Estimated by a model fitted to DFT

We ran ML-predicted HSE06 hybrid DFT on Mg on Al's site next to interstitial vanadium (V, which isn't a vacancy) in α-Al2O3 (space group R-3c) and found that its binding energy for E<sub>F</sub> at the CBM (positive = bound) is -0.16 eV.
When a Se–Cl defect pair (Se<sub>O</sub>–Cl<sub>i</sub>) in cubic Sc<sub>2</sub>O<sub>3</sub> (space group Ia-3) is calculated with ML-HSE06 hybrid DFT, the binding energy for E<sub>F</sub> at midgap (positive = bound) is 0.53 eV.
We ran ML-HSE06 hybrid DFT on a Nb–C defect pair (Nb<sub>Ti</sub>–C<sub>i</sub>) in anatase TiO<sub>2</sub> and found that its binding energy for Nb<sub>Ti</sub> (q = +1) + C<sub>i</sub> (q = -1) -> (Nb<sub>Ti</sub>–C<sub>i</sub>) (q = 0) (positive = bound) is 0.26 eV.
We ran ML-predicted HSE06 hybrid DFT on a Cu–H defect pair (Cu<sub>i</sub>–H<sub>i</sub>) in α-quartz SiO<sub>2</sub> and found that its binding energy for E<sub>F</sub> at the CBM (positive = bound) is -0.35 eV.
When Sc on Hf's site next to W on Hf's site in HfZrO4 (space group Pc) (an ordered alloy) is calculated with estimated HSE06 hybrid DFT (remark: shallow levels aren't counted), the (−4/−2) thermodynamic transition level below the conduction band edge is 0.47 eV.
When Ga interstitial migration in wurtzite BeO (charge state +3) is calculated with ML-estimated r2SCAN meta-GGA, the migration barrier is 1.43 eV.
We ran ML-predicted HSE06 hybrid DFT on He migration by the interstitial mechanism in CdTe (space group F-43m) (zinc-blende, charge +2) and found that its migration barrier is 0.71 eV.
We ran ML-predicted HSE06 hybrid DFT on a S–Ta defect pair (S<sub>O</sub>–Ta<sub>Ga</sub>) in monoclinic Ga<sub>2</sub>O<sub>3</sub> (remark: shallow levels aren't counted) and found that its (+4/+6) thermodynamic transition level below the conduction band edge is 3.42 eV.
We ran surrogate HSE06 hybrid DFT on a Sb–Ta defect pair (Sb<sub>Ge</sub>–Ta<sub>Ge</sub>) in diamond-cubic Ge (space group Fd-3m) and found that its binding energy for Sb<sub>Ge</sub> (q = +1) + Ta<sub>Ge</sub> (q = +1) -> (Sb<sub>Ge</sub>–Ta<sub>Ge</sub>) (q = +2) (positive = bound) is -0.26 eV.
When a vacancy–O defect pair (V<sub>In</sub>–O<sub>i</sub>) in ZB InP is calculated with ML-predicted HSE06 hybrid DFT (remark: shallow levels aren't counted), the (−2/−1) thermodynamic transition level above the valence band edge is 0.99 eV.
We ran ML-HSE06 hybrid DFT on a Cu–W defect pair (Cu<sub>Zr</sub>–W<sub>Zr</sub>) in monoclinic ZrO<sub>2</sub> (remark: shallow levels aren't counted) and found that its (+2/+3) thermodynamic transition level above the valence band edge is 0.2 eV.
When a P–Co defect pair (P<sub>C</sub>–Co<sub>i</sub>) in diamond (C) is calculated with ML-HSE06 hybrid DFT, the binding energy for P<sub>C</sub> (q = 0) + Co<sub>i</sub> (q = 0) -> (P<sub>C</sub>–Co<sub>i</sub>) (q = 0) (positive = bound) is 1.89 eV.
We ran ML-predicted HSE06 hybrid DFT on a Lu–O defect pair (Lu<sub>Ga</sub>–O<sub>N</sub>) in wurtzite GaN (space group P6<sub>3</sub>mc) and found that its binding energy for neutral defects (positive = bound) is 0.39 eV.
We ran ML-predicted r2SCAN meta-GGA on La-vacancy-assisted migration of La-site As in hexagonal La<sub>2</sub>O<sub>3</sub> (charge state -1) and found that its migration barrier is 2.17 eV.
We ran estimated HSE06 hybrid DFT on Al on Si's site next to S on O's site in ZrSiO4 (space group I41/amd) and found that its binding energy for neutral defects (positive = bound) is 1.47 eV.
We ran ML-estimated HSE06 hybrid DFT on a Ba–F defect pair (Ba<sub>Cu</sub>–F<sub>O</sub>) in cuprite Cu<sub>2</sub>O and found that its binding energy for neutral defects (positive = bound) is 2.34 eV.